Surrogate-model predictions

Q: What does estimated HSE06 give for Ta on Al's site next to Te on N's site in wurtzite AlN (remark: shallow levels aren't counted)?
A: The ε(0/-1) above the valence band maximum is 4.82 eV.

Q: What does ML-predicted HSE06 give for the Ga vacancy as a nearest neighbour of the Ca_Ga substitutional defect in beta-Ga2O3 (remark: shallow levels aren't counted)?
A: The (+2/+1) level measured from the valence band maximum is 0.67 eV.

Q: What does surrogate HSE06 give for an interstitial Ni atom with the O monovacancy as its nearest neighbour in monoclinic ZrO2 in P21/c (remark: shallow levels aren't counted)?
A: The thermodynamic 0/-1 level above the valence band is 4.76 eV.

Q: What does ML-HSE06 give for the Br_O-Zr_In complex in bixbyite In2O3 in Ia-3 (remark: shallow levels aren't counted)?
A: The transition level for +4/+2 relative to the VBM is 0.1 eV.

Task: estimate the ML-HSE06 result for substitutional Mg on the Si site immediately neighbouring Sb occupying one Si site in zinc-blende SiGe in F-43m (an ordered alloy) (remark: shallow levels aren't counted).
Answer: energy of the 0/-1 transition below the conduction band bottom 0.99 eV

Task: estimate the surrogate HSE06 result for substitutional iodine on the oxygen site paired with an interstitial vanadium atom in Si$_{2}$N$_{2}$O in Cmc2$_{1}$, #36.
Answer: E$_{bind}$ (energy released on pairing) for I$_\text{O}^{0}$ + vanadium$_\text{i}^{0}$ → (I$_\text{O}$–vanadium$_\text{i}$)$^{0}$ 1.79 eV

Task: estimate the ML-HSE06 result for B replacing a Ge atom next to a Ni_i interstitial in diamond-cubic Ge (remark: shallow levels aren't counted).
Answer: transition level above valence band (0/-1) 0.12 eV

Q: What does estimated HSE06 give for As on O's site next to Sc on Hf's site in polar orthorhombic HfO2 in Pca21?
A: The binding energy (Fermi level at the host's own trapped hole's level) is 1.47 eV.

Q: What does surrogate HSE06 give for Pd(i) in charge state +1 in MgO in Fm-3m (rock-salt)?
A: The hopping barrier for long-range diffusion is 0.57 eV.

Q: What does ML-predicted r2SCAN give for interstitial Al [+1] in ZnO (wurtzite)?
A: The migration energy is 1.14 eV.

Q: What does surrogate HSE06 give for B_i in the +1 charge state in fluorite CaF2?
A: The energy barrier for diffusion (excluding formation) is 1.02 eV.

Q: What does ML-estimated r2SCAN give for Sb migration by the interstitial mechanism in BeO in P63mc (wurtzite, charge +3)?
A: The migration barrier is 2.45 eV.